Surrogate-model predictions

According to ML-estimated r2SCAN+rVV10, cubic HoTl(100) on top of face-centered cubic Al(110) has a work of interfacial separation of 2.45 J/m2.
At the ML-estimated r2SCAN+rVV10 level, t-ZrO2(001) on top of brownmillerite Ca2Al2O5(110) shows a work of interfacial separation of 1.51 J/m2.
According to ML-estimated r2SCAN+rVV10, tetragonal BaNb4O6(001) on top of cubic Ir(100) has a work of interfacial separation of 2.65 J/m2.
According to ML-estimated r2SCAN+rVV10, tetragonal Mo2N(001) on top of 3R-CuCrO2(1-102) (remark: this method failed a lab check: work of separation) has a work of interfacial separation of 2.43 J/m2.
According to ML-estimated r2SCAN+rVV10, Im-3m K(110) on Fd-3m YIr2(100) has a work of interfacial separation of 1.38 J/m2.
At the ML-estimated r2SCAN+rVV10 level, hexagonal WC(10-10) on top of tetragonal MnIr(101) shows a work of interfacial separation of 4.42 J/m2.
According to ML-estimated r2SCAN+rVV10, hexagonal Re(10-11) on top of rhombohedral RbLuS2(10-11) (remark: this method failed a lab check: work of separation) has a work of interfacial separation of 1.15 J/m2.
According to ML-estimated r2SCAN+rVV10, Pm-3m LaSn3(110) on Fm-3m Al(100) has a work of interfacial separation of 1.34 J/m2.
At the ML-estimated r2SCAN+rVV10 level, tetragonal AgAlS2(101) on top of rhombohedral NaYS2(10-14) shows a work of interfacial separation of 0.56 J/m2.
According to ML-estimated r2SCAN+rVV10, the Si-ended CoSi(111)–Rh(001) interface (remark: this method has passed no lab check, and failed one on pairs that react) has a work of separation (WoS) of 4.78 J/m2.
At the ML-estimated r2SCAN+rVV10 level, cubic Nb3Ge(111) on top of trigonal SrZn2P2(0001) (remark: this method failed a lab check: work of separation) shows a work of interfacial separation of 2.84 J/m2.
At the ML-estimated r2SCAN+rVV10 level, tetragonal TaMoN(001) on top of rhombohedral CaCO3(10-14) (remark: this method failed a lab check: work of separation) shows a work of interfacial separation of 1.01 J/m2.
At the ML-estimated r2SCAN+rVV10 level, hexagonal LiO(10-10) on top of trigonal SrMg2N2(0001) shows a work of interfacial separation of 1.01 J/m2.
At the ML-estimated r2SCAN+rVV10 level, trigonal Ti3O(10-10) on top of orthorhombic Sr2Si(100) (remark: this method failed a lab check: work of separation) shows a work of interfacial separation of 1.59 J/m2.
According to ML-estimated r2SCAN+rVV10, cubic TaN(100) on top of monoclinic TiO(20-1) has a work of interfacial separation of 1.76 J/m2.
According to ML-estimated r2SCAN+rVV10, tetragonal V8N(100) on top of hexagonal MoP(0001) has a work of interfacial separation of 5.83 J/m2.